amorphous SiO2/HfO2 with an oxide layer of 75% Sn and 25% Zr by ML-DFT (r2SCAN) (remark: a learned potential made the glass; this method failed a lab check; the HfO2 is largely crystalline) → Vth change -0.057 V
a-SiO$_{2}$/a-HfO$_{2}$ (oxide layer: 75% Mo + 25% Ge) by ML-DFT (r2SCAN) (remark: a learned potential made the glass; this method failed a lab check; the HfO2 is largely crystalline) → Vth change -0.200 V
a-SiO$_{2}$/(Ag,Li)O$_{x}$/a-HfO$_{2}$ (interlayer with Ag:Li = 50:50 and 3.6×10¹⁴ cations cm⁻²) by ML-DFT (r2SCAN) (remark: a learned potential made the glass; this method failed a lab check; the HfO2 is largely crystalline) → Vth change -1.018 V
a-SiO$_{2}$/a-HfO$_{2}$ (oxide layer: 75% Ba + 25% Tl) by ML-DFT (r2SCAN) (remark: a learned potential made the glass; this method failed a lab check; the HfO2 is largely crystalline) → Vth change -1.325 V
a-SiO$_{2}$/a-HfO$_{2}$ (oxide layer: 75% Tb + 25% Li) by ML-DFT (r2SCAN) (remark: a learned potential made the glass; this method failed a lab check; the HfO2 is largely crystalline) → Vth change -0.589 V
a-SiO$_{2}$/a-HfO$_{2}$ (oxide layer: 75% Y + 25% Ga) by ML-DFT (r2SCAN) (remark: a learned potential made the glass; this method failed a lab check; the HfO2 is largely crystalline) → Vth change -0.295 V
amorphous SiO2/HfO2 with an oxide layer of 50% Ba and 50% Cs, at 3.6×10¹⁴ cations/cm² by ML-DFT (r2SCAN) (remark: a learned potential made the glass; this method failed a lab check; the HfO2 is largely crystalline) → Vth change -1.845 V
a-SiO$_{2}$/a-HfO$_{2}$ (oxide layer: 50% Ag + 50% Sc) by ML-DFT (r2SCAN) (remark: a learned potential made the glass; this method failed a lab check; the HfO2 is largely crystalline) → Vth change -0.736 V
a-SiO$_{2}$/a-HfO$_{2}$ (oxide layer: 50% Po + 50% Ti) by ML-DFT (r2SCAN) (remark: a learned potential made the glass; this method failed a lab check; the HfO2 is largely crystalline) → Vth change -0.741 V
a-SiO$_{2}$/a-HfO$_{2}$ (oxide layer: 75% B + 25% Ge) by ML-DFT (r2SCAN) (remark: a learned potential made the glass; this method failed a lab check; the HfO2 is largely crystalline) → Vth change -0.151 V
amorphous SiO2/HfO2 with an oxide layer of 75% C and 25% Ge by ML-DFT (r2SCAN) (remark: a learned potential made the glass; this method failed a lab check; the HfO2 is largely crystalline) → Vth change -0.465 V
a-SiO$_{2}$/a-HfO$_{2}$ (oxide layer: 75% Yb + 25% Ge) by ML-DFT (r2SCAN) (remark: a learned potential made the glass; this method failed a lab check; the HfO2 is largely crystalline) → Vth change -0.212 V
a-SiO$_{2}$/a-HfO$_{2}$ (oxide layer: 50% Ta + 50% Y) by ML-DFT (r2SCAN) (remark: a learned potential made the glass; this method failed a lab check; the HfO2 is largely crystalline) → Vth change -0.194 V
amorphous SiO2/HfO2 with an oxide layer of 50% B and 50% Na by ML-DFT (r2SCAN) (remark: a learned potential made the glass; this method failed a lab check; the HfO2 is largely crystalline) → Vth change -1.098 V
a-SiO$_{2}$/a-HfO$_{2}$ (oxide layer: 75% U + 25% Pa) by ML-DFT (r2SCAN) (remark: a learned potential made the glass; this method failed a lab check; the HfO2 is largely crystalline) → Vth change -0.241 V
a-SiO$_{2}$/a-HfO$_{2}$ (oxide layer: 75% Po + 25% Te) by ML-DFT (r2SCAN) (remark: a learned potential made the glass; this method failed a lab check; the HfO2 is largely crystalline) → Vth change -0.891 V
a-SiO$_{2}$/a-HfO$_{2}$ (oxide layer: 75% Th + 25% Nb) by ML-DFT (r2SCAN) (remark: a learned potential made the glass; this method failed a lab check; the HfO2 is largely crystalline) → Vth change -0.289 V
a-SiO$_{2}$/a-HfO$_{2}$ (oxide layer: 75% Sn + 25% P) by ML-DFT (r2SCAN) (remark: a learned potential made the glass; this method failed a lab check; the HfO2 is largely crystalline) → Vth change -0.159 V
a-SiO$_{2}$/a-HfO$_{2}$ (oxide layer: 75% V + 25% Sr) by ML-DFT (r2SCAN) (remark: a learned potential made the glass; this method failed a lab check; the HfO2 is largely crystalline) → Vth change -0.470 V
amorphous SiO2/HfO2 with an oxide layer of 75% Ho and 25% Cs by ML-DFT (r2SCAN) (remark: a learned potential made the glass; this method failed a lab check; the HfO2 is largely crystalline) → Vth change -0.700 V
a-SiO$_{2}$/a-HfO$_{2}$ (oxide layer: 50% C + 50% In) by ML-DFT (r2SCAN) (remark: a learned potential made the glass; this method failed a lab check; the HfO2 is largely crystalline) → Vth change -0.242 V
a-SiO$_{2}$/a-HfO$_{2}$ (oxide layer: 50% Eu + 50% V) by ML-DFT (r2SCAN) (remark: a learned potential made the glass; this method failed a lab check; the HfO2 is largely crystalline) → Vth change -0.274 V
a-SiO$_{2}$/a-HfO$_{2}$ (oxide layer: 75% Na + 25% Dy) by ML-DFT (r2SCAN) (remark: a learned potential made the glass; this method failed a lab check; the HfO2 is largely crystalline) → Vth change -1.351 V
a-SiO$_{2}$/a-HfO$_{2}$ (oxide layer: 50% Ce + 50% Te) by ML-DFT (r2SCAN) (remark: a learned potential made the glass; this method failed a lab check; the HfO2 is largely crystalline) → Vth change -0.630 V
amorphous SiO2/HfO2 with an oxide layer of 75% Ce and 25% Pr by ML-DFT (r2SCAN) (remark: a learned potential made the glass; this method failed a lab check; the HfO2 is largely crystalline) → Vth change -0.500 V
a-SiO$_{2}$/a-HfO$_{2}$ (oxide layer: 75% P + 25% Ce) by ML-DFT (r2SCAN) (remark: a learned potential made the glass; this method failed a lab check; the HfO2 is largely crystalline) → Vth change -0.635 V
a-SiO$_{2}$/a-HfO$_{2}$ (oxide layer: 75% Ta + 25% Zr) by ML-DFT (r2SCAN) (remark: a learned potential made the glass; this method failed a lab check; the HfO2 is largely crystalline) → Vth change -0.155 V
a-SiO$_{2}$/a-HfO$_{2}$ (oxide layer: 75% Pb + 25% Th) by ML-DFT (r2SCAN) (remark: a learned potential made the glass; this method failed a lab check; the HfO2 is largely crystalline) → Vth change -0.741 V
a-SiO$_{2}$/a-HfO$_{2}$ (oxide layer: 75% Y + 25% Li) by ML-DFT (r2SCAN) (remark: a learned potential made the glass; this method failed a lab check; the HfO2 is largely crystalline) → Vth change -0.562 V
a-SiO$_{2}$/a-HfO$_{2}$ (oxide layer: 75% Dy + 25% C) by ML-DFT (r2SCAN) (remark: a learned potential made the glass; this method failed a lab check; the HfO2 is largely crystalline) → Vth change -0.379 V
a-SiO$_{2}$/a-HfO$_{2}$ (oxide layer: 75% Ti + 25% Bi) by ML-DFT (r2SCAN) (remark: a learned potential made the glass; this method failed a lab check; the HfO2 is largely crystalline) → Vth change -0.265 V
amorphous SiO2/HfO2 with an oxide layer of 75% C and 25% Gd by ML-DFT (r2SCAN) (remark: a learned potential made the glass; this method failed a lab check; the HfO2 is largely crystalline) → Vth change -0.555 V